Output of a DFT surrogate for known or invented materials (not simulated directly).

With an ML model of the study of a defect (r²SCAN+rVV10, against HSE06's band edges), we obtain for the Cu interstitial (Cu<sub>i</sub>) in tetragonal Bi<sub>2</sub>OS<sub>2</sub> (#129) (remark: further charges may be stable) a defect's formation energy in mid-gap, under the growth that favours it of 0.3 eV.
With ML-r²SCAN with HSE06 band edges, we obtain for a Li-on-Zn antisite defect (LiZn) in tetragonal K<sub>3</sub>Li<sub>3</sub>Zn<sub>5</sub>Se<sub>6</sub>S<sub>2</sub> (#119) (at the chemical potential limit most favorable to the defect) (remark: further charges may be stable) a formation energy with Fermi level in mid gap of -0.3 eV.
Calculations on Mn on Si's site in Ca3SiS5 (Pnma) with an ML model of the study of a defect (r²SCAN+rVV10, against HSE06's band edges, with one trapped carrier's self-interaction removed) (remark: further charges may be stable) yield a defect's formation energy in mid-gap, under the growth that favours it of 0.4 eV.
Calculations on a S-for-N substitution (SN) in α-calcium silicon nitride (at the chemical potential limit most favorable to the defect) with ML-r²SCAN with HSE06 band edges (remark: further charges may be stable) yield a formation energy with Fermi level in mid gap of 2.9 eV.